interface of Zn0.75Cd0.25O with Al0.9375In0.0625N (substrate: GaN(0001)) by ML-HSE06+SOC => predicted first layer's gap 1.8 eV
Os3TaZrSc (P4mm, #99) by ML-r2SCAN meta-GGA => reflectance (633 nm) 54 %